Surrogate-model predictions for real and hypothetical materials (not simulated directly).

ML-r²SCAN predicts that melt-quenched amorphous tantalum titanium niobium oxide (Ti/(Ta+Ti+Nb) = 0.4, Nb/(Ta+Ti+Nb) = 0.13) (remark: a learned potential made the glass) has a static dielectric constant of 23.3.

ML-r²SCAN gives Li2La2Pr4Ga [P3m1, No. 156] (remark: 4f levels left out) a predicted band gap of 0.00 eV.

ML-r2SCAN+rVV10 predicts that a La2SiO5(010)/ScVO4(100) stack (remark: this method failed a lab check) has a work of separation (WoS) of 1.09 J/m2.

an ML model of the study of adsorption in HSE06 (starting from r2SCAN's structures) gives a (01-12) slab of Al2Ge3N4 [R-3m, No. 166] a H adsorption energy (HSE06) of -0.64 eV.

ML-r2SCAN+U+rVV10 gives MnNbPN2(PN4) [P21/c, No. 14] a predicted band gap of 0.57 eV.

ML-r²SCAN predicts that a (31-1) slab of CrHf3N4 [C2/m, No. 12] has a surface energy per unit area of 1.55 J/m2.

ML-r²SCAN gives ScPt2Zn4 [R-3, No. 148] an E_form of -0.66 eV atom⁻¹.

ML-HSE06 with spin–orbit coupling predicts that the InAs–InAlAs (43.75% In) heterointerface on GaSb(110) (remark: this method failed a lab check) has a valence band lineup (InAs measured from In0.4375Al0.5625As) of 0.12 eV.

ML-r²SCAN predicts that Ca2PaGe9N15 [Pbam, No. 55] has an ε(0) of 17.6.

an ML model of a learned potential predicts that melt-quenched amorphous Ga-Al-O (cation ratio Ga:Al = 74:26) has a mass density (ρ) of 3.97 g/cm^3.

ML-r²SCAN gives paired Ca-on-La and La-on-Ca antisites in CaLaPtGa2 [C2/m, No. 12] (charge: 0) a swap energy ΔE_swap for two nearby atoms of 0.14 eV.

ML-r²SCAN gives LaPtBi2 [Cmcm, No. 63] (remark: without LO-TO splitting) a highest optical phonon frequency at Γ of 149 cm^-1.

an ML model of a dielectric-dependent hybrid with spin–orbit coupling gives the β-Al0.75In0.5Ga0.75O3–β-AlIn0.25Ga0.75O3 heterointerface on β-Ga2O3(010) (remark: this method failed a lab check) a valence band lineup (β-Al0.75In0.5Ga0.75O3 measured from β-AlIn0.25Ga0.75O3) of 0.12 eV.

an ML model of a dielectric-dependent hybrid with spin–orbit coupling gives the Sr0.5Ca0.5TiO3–Ba0.5Sr0.5GeO3 heterointerface on AgTaO3(001) (remark: this method failed a lab check) a valence band lineup (Sr0.5Ca0.5TiO3 measured from Ba0.5Sr0.5GeO3) of -0.05 eV.

ML-HSE06 with spin–orbit coupling predicts that In0.5Al0.1875Ga0.3125P/In0.3125Al0.6875P on GaAs0.5P0.5(001) (remark: this method failed a lab check) has a conduction band lineup (In0.3125Al0.6875P measured from In0.5Al0.1875Ga0.3125P) of -0.28 eV.

ML-r²SCAN gives a neutral missing O atom in Ba3LuB9O18 [P63/m, No. 176] (O-rich limit) an E_f of 6.03 eV.